ML estimates for known or invented materials.

TiSe on CdSe(000-1) was studied in ML-r2SCAN, where its interface energy equals 0.06 J/m². Within ML-r2SCAN, lithium yttrium scandium fluoride (Li10YScF16) (P4_332) is found to have a shear modulus of 31.1 GPa. Within ML-HSE06, a-La0.48Si0.28Al0.24O1.64 (remark: a learned potential made the glass) is found to have a predicted gap with tail states of 5.51 eV. A (20-1)-oriented surface of lithium indium selenide (LiIn3Se5) (C2/m) (from the bulk band edges) was studied in ML-r2SCAN, where its ionization potential equals 5.82 eV. Ru(0001) in contact with CoSi(001) was studied in ML-r2SCAN+rVV10 (remark: this method failed a lab check), where its work of separation equals 4.39 J/m². a Td-WTe2 contact to monolayer PtSe2 was studied in ML-r2SCAN+rVV10 with HSE06 band edges (remark: this method failed a lab check), where its electron barrier equals 0.74 eV. Within ML-r2SCAN, intermetallic Sr3Cu2In (P4/mmm) is found to have a bulk modulus of 30.7 GPa. copper platinum sulfide (CuPtS2) (Fd-3m) was studied in ML-r2SCAN, where its formation energy equals -0.33 eV per atom. copper nickel tin oxide (CuNiSnO4) (P4_122) was studied in ML-r2SCAN+U, where its predicted band gap equals 0.65 eV. Within ML-r2SCAN, Ti4Y3BiSi2O18 (P2_1) is found to have a predicted band gap of 3.11 eV. Within ML-r2SCAN, the interface between NbNi3 and Ga2AsP(001) is found to have an interface energy of 0.82 J/m². Within ML-r2SCAN+rVV10, Ba(110) on Sr-ended SrZrO3(101) (orthorhombic perovskite structure) (remark: this method failed a lab check) is found to have a work of separation of 0.87 J/m².